ML estimates for real and hypothetical materials (not first-principles results).

Formula & Space group & Case & Method & Remark & Result \\
\hline
Y3BiO6 & R-3 & Mg on Y's site & an ML model of the study of a defect (r²SCAN, against HSE06's band edges) & further charges may be stable & defect formation enthalpy at mid-gap E$_{F}$ under the growth conditions most favourable to the defect -0.40 eV \\
tungsten disulfide & P6$_{3}$/mmc, No. 194 & tungsten-site rhenium ($\mathrm{Re_{W}}$), in the growth that favours it most & ML-r²SCAN+rVV10 with HSE06 band edges & further charges may be stable & formation energy for E$_{F}$ in the middle of the band gap 0.81 eV \\
Ni5CdO6 & C2/m & Cl on O's site, in the growth that favours it most & ML-r²SCAN with HSE06 band edges & further charges may be stable & formation energy for E$_{F}$ in the middle of the band gap 2.50 eV \\
CrIn2Ga2Ag3Se9 & P-1 & Ag vacancy, in the growth that favours it most & ML-r²SCAN with HSE06 band edges & further charges may be stable & formation energy for E$_{F}$ in the middle of the band gap 0.15 eV \\
MoIn$_{6}$O$_{12}$ & R$\bar{3}$, No. 148 & oxygen vacancy ($\mathrm{V_{O}}$), in the growth that favours it most & ML-r²SCAN with HSE06 band edges & further charges may be stable & formation energy for E$_{F}$ in the middle of the band gap -1.28 eV \\
cuprous aluminate & I$\bar{4}$2d, No. 122 & aluminum self-interstitial ($\mathrm{Al_{i}}$), in the growth that favours it most & ML-r²SCAN with HSE06 band edges & further charges may be stable & formation energy for E$_{F}$ in the middle of the band gap 5.91 eV \\
SnTlO$_{2}$ & Pnma, No. 62 & tin vacancy ($\mathrm{V_{Sn}}$), in the growth that favours it most & ML-r²SCAN+rVV10 with HSE06 band edges & further charges may be stable & formation energy for E$_{F}$ in the middle of the band gap 2.20 eV \\
Cd2SnSiP4 & I-4 & Sn on Si's site, in the growth that favours it most & ML-r²SCAN with HSE06 band edges & further charges may be stable & formation energy for E$_{F}$ in the middle of the band gap 0.13 eV \\
Y$_{2}$O$_{5}$ & Pbcn, No. 60 & oxygen vacancy ($\mathrm{V_{O}}$), in the growth that favours it most & ML-r²SCAN with HSE06 band edges & further charges may be stable & formation energy for E$_{F}$ in the middle of the band gap 0.12 eV \\
MgSnP2 & I-42d & Li on Mg's site & an ML model of the study of a defect (r²SCAN, against HSE06's band edges) & further charges may be stable & defect formation enthalpy at mid-gap E$_{F}$ under the growth conditions most favourable to the defect 0.79 eV \\
gallium telluride & P6$_{3}$/mmc, No. 194 & tellurium-site antimony ($\mathrm{Sb_{Te}}$), in the growth that favours it most & ML-r²SCAN+rVV10 with HSE06 band edges & further charges may be stable & formation energy for E$_{F}$ in the middle of the band gap 0.31 eV \\
magnesium sulfide & P6$_{3}$mc, No. 186 & magnesium-site lithium ($\mathrm{Li_{Mg}}$), in the growth that favours it most & ML-r²SCAN+rVV10 with HSE06 band edges & further charges may be stable & formation energy for E$_{F}$ in the middle of the band gap 0.22 eV \\
beryllium arsenide & P$\bar{3}$m1, No. 164 & arsenic-site carbon ($\mathrm{C_{As}}$) & an ML model of the study of a defect (r²SCAN+rVV10, against HSE06's band edges) & further charges may be stable & defect formation enthalpy at mid-gap E$_{F}$ under the growth conditions most favourable to the defect 1.00 eV \\
boron phosphate & P3$_{1}$21, No. 152 & boron-on-phosphorus antisite defect ($\mathrm{B_{P}}$), in the growth that favours it most & ML-r²SCAN with HSE06 band edges & further charges may be stable & formation energy for E$_{F}$ in the middle of the band gap 1.20 eV \\
Ga$_{3}$CuAs$_{2}$Te$_{2}$ & P$\bar{4}$m2, No. 115 & arsenic-site oxygen ($\mathrm{O_{As}}$), in the growth that favours it most & ML-r²SCAN+rVV10 with HSE06 band edges & further charges may be stable & formation energy for E$_{F}$ in the middle of the band gap 2.65 eV \\
Al$_{2}$BP$_{3}$ & P321, No. 150 & phosphorus self-interstitial ($\mathrm{P_{i}}$), in the growth that favours it most & ML-r²SCAN with HSE06 band edges & further charges may be stable & formation energy for E$_{F}$ in the middle of the band gap 2.95 eV \\